The following values are all machine-learning estimates of the named functional's results, rather than calculations or measurements. Some random noise has been added.

Based on ML-predicted r2SCAN, the segregation energy (final minus initial energy as the dopant leaves the semiconductor interior for the best interface site) for Ru2Si on Ge(110) with the C-on-Ge substitution at the interface (remark: an idealized interface) is estimated at -1.0 eV.
The ML-predicted r2SCAN result for the interfacial segregation energy of the Cu interstitial at the buried interface of Mo3Ga (relaxed from COD 4003990)-covered Si(111) (remark: an idealized interface) is -1.36 eV.
System: N at an interstitial site placed at the Pd-on-Si(001) interface (remark: an idealized interface); functional: ML-predicted r2SCAN; dopant segregation energy (positive if the dopant prefers the semiconductor interior to every interface site): -1.6 eV.
When Cr (bcc) on Si(111) with the Cl_i defect at the interface (remark: an idealized interface) is treated with ML-predicted r2SCAN, the interface segregation energy is about -3.1 eV.
Evaluating the association energy (energy released on pairing, with all species neutral) for one Cl atom in an interstitial position directly beside the H-on-Ge substitution in Ge with ML-predicted HSE06 gives 2.1 eV.
In the case of Cl occupying one O site and a single Ti interstitial in adjacent positions in the rutile GeO2 lattice, the pair binding energy (energy of the isolated neutral defects minus that of the neutral pair) from ML-predicted HSE06 is -0.56 eV.
Estimated complex binding energy (sum of the two neutral formation energies minus that of the neutral pair) for the Zn-on-Si substitution directly beside a substitutional O atom in silicon (ML-predicted HSE06): 2.0 eV.
Within the ML-predicted HSE06 approximation, the neutral-pair binding energy for a single S atom replacing O and Br at a site normally held by O in adjacent positions in the quartz-type GeO2 lattice takes the value about -0.1 eV.
If you need the relaxed work of adhesion for the Sn(100)/VC(110) (rock salt structure) interface after the addition of H at an areal density of 8.9 nm^-2 (remark: this method has passed no lab check, and failed one on pairs that react), ML-predicted r2SCAN+rVV10 gives 0.93 J/m2.
In the case of the Ni_i defect attached to a vacant site bordered by one Zn in substitutional positions in Ge (Fd-3m), the capture energy (drop in energy on adding one neutral interstitial to the neutral cluster) from ML-predicted HSE06 is 2.6 eV.
As for Ru(0001) deposited over N impurities at 7.7e14 cm⁻² on MnP-type IrSi(011) (remark: this method has passed no lab check, and failed one on pairs that react), the work of adhesion (energy per area to part the interface into relaxed surfaces, leaving the impurity where the energy is lower) with ML-predicted r2SCAN+rVV10 comes out at 2.11 J/m².
For the overall cluster binding energy (all species neutral, positive when more stable than the fully separated parts) for a single SbIn2V defect in Ge (Fd-3m), the ML-predicted HSE06 value is about 3.53 eV.
What does ML-predicted HSE06 give for the neutral complex binding energy of a single As atom replacing Si next to Be on the Si sublattice in Si (Fd-3m)? about 2.0 eV.
In the case of one Si atom in place of a host In atom immediately neighbouring the N_i defect in InP, the neutral-state binding energy from ML-predicted HSE06 is about 2.2 eV.
The entry for interstitial Pt at the junction of PdCu3 and Si(111) (remark: an idealized interface) records the ML-predicted r2SCAN interfacial segregation energy as -2.1 eV.
Here the work of separation (relaxed separated slabs minus the joined interface, per unit area, with the impurity on its preferred side) for Cr(110) in contact with bixbyite-type Y2O3(110) across an interface containing 3.8e14 S atoms per square centimetre (remark: this method failed a lab check: a work of adhesion's change between two substrates) is given by ML-predicted r2SCAN+rVV10 as about 0.88 J/m2.
For the defect binding energy (pair and separate parts all uncharged, positive means bound) for the Ti_Si substitutional defect and Al on the Si sublattice side by side in SiC (P63mc), the ML-predicted HSE06 value is about 0.7 eV.
